Output of a DFT surrogate for materials that may not exist (not simulated directly):

Q: What does ML-r2SCAN and r2SCAN+rVV10 give for Ra2ZnSbN (No. 11)?
A: The static dielectric constant is 20.3.

Q: What does ML-DFT-r2SCAN give for V2SbAsO10 (Pmn21)?
A: The static dielectric constant is 11.2.

Q: What does ML-r2SCAN and r2SCAN+rVV10 give for Ba3ScInS6 (barium scandium indium sulfide) (No. 167)?
A: The static dielectric constant is 14.8.

Task: estimate the ML-r2SCANh result for SrO3 (Aea2).
Answer: static dielectric constant 8.7

Task: estimate the ML-DFT-r2SCAN result for K5Hf2Ga5Ge3O20 (P-1).
Answer: static dielectric constant 9.4

Q: What does ML-DFT-r2SCAN give for LaCu3S3 (lanthanum copper sulfide) (No. 148)?
A: The static dielectric constant is 15.8.

Task: estimate the ML-DFT-HSE06 result for Sc2AlGaCu2O8 (No. 31).
Answer: static dielectric constant 13.5

Task: estimate the ML-PBE0 result for Y2Te4O11 (No. 15).
Answer: static dielectric constant 20.9

Task: estimate the ML-DFT-r2SCAN result for CaZn(AsO4)(OH) (P212121).
Answer: static dielectric constant 10.0

Task: estimate the ML-r2SCAN and HSE06 result for Nd2CaIrO6 (neodymium calcium iridium oxide) (No. 74).
Answer: static dielectric constant 17.5

Task: estimate the ML-DFT-r2SCAN result for ZrSn4O10 (P-1).
Answer: static dielectric constant 13.9

Q: What does ML-r2SCAN+U, with HSE06's ε∞ give for Li3Ni3TaO7 (lithium nickel tantalum oxide) (No. 146)?
A: The static dielectric constant is 16.3.

Task: estimate the ML-DFT-PBEsol result for BiCdO2Br (No. 99).
Answer: static dielectric constant 20.1

Q: What does ML-DFT-r2SCAN give for LaB3N4 (No. 190)?
A: The static dielectric constant is 12.3.

Q: What does ML-DFT-HSE06 give for AlTiO3Br (C2/m)?
A: The static dielectric constant is 17.2.

Task: estimate the ML-r2SCANh result for Mg2Sn2AsP3 (No. 8).
Answer: static dielectric constant 10.6

Task: estimate the ML-r2SCAN and HSE06 result for Ba2CaNi2HgO6 (No. 123).
Answer: static dielectric constant 15.0

Q: What does ML-DFT-r2SCAN give for Ba4LaRu3O12 (barium lanthanum ruthenium oxide) (No. 144)?
A: The static dielectric constant is 26.3.

Q: What does ML-DFT-r2SCAN give for C2H4O2SeS (Pc)?
A: The static dielectric constant is 4.63.

Q: What does ML-r2SCAN and r2SCAN+rVV10 give for ordered Cd0.8Hg0.2Te (No. 51)?
A: The static dielectric constant is 12.7.

Q: What does ML-r2SCAN+U and HSE06 give for Bi2ScCrO6 (bismuth scandium chromium oxide) (No. 14)?
A: The static dielectric constant is 68.

Task: estimate the ML-r2SCAN and HSE06 result for KCd(CO3)F (Pmc21).
Answer: static dielectric constant 6.9

Task: estimate the ML-r2SCAN+U and HSE06 result for Cu3FeRh4O9 (copper iron rhodium oxide) (No. 160).
Answer: static dielectric constant 11.7

Task: estimate the ML-DFT-r2SCAN result for Ag2BeSiO4 (No. 29).
Answer: static dielectric constant 9.9

Q: What does ML-r2SCAN+U and HSE06 give for V(GeO4)F (No. 12)?
A: The static dielectric constant is 15.0.

Q: What does ML-r2SCAN+U, with HSE06's ε∞ give for Ba2CoF6 (barium cobalt fluoride) (No. 139)?
A: The static dielectric constant is 12.5.

Task: estimate the ML-DFT-r2SCAN result for GdCu2ScO2Se2 (No. 99).
Answer: static dielectric constant 26.6

Q: What does ML-DFT-r2SCAN give for AcCuOS (P4/nmm)?
A: The static dielectric constant is 19.5.

Q: What does ML-DFT-r2SCAN give for Rb2Cr4O7 (rubidium chromium oxide) (No. 11)?
A: The static dielectric constant is 9.8.

Task: estimate the ML-r2SCAN and r2SCAN+rVV10 result for Sc3CuAu2S6 (scandium copper gold sulfide) (No. 219).
Answer: static dielectric constant 16.4

Q: What does ML-r2SCAN and r2SCAN+rVV10 give for Ag3PSe4 (No. 218)?
A: The static dielectric constant is 12.2.

Task: estimate the ML-r2SCAN and r2SCAN+rVV10 result for Cs3AlS3 (cesium aluminum sulfide) (No. 14).
Answer: static dielectric constant 8.1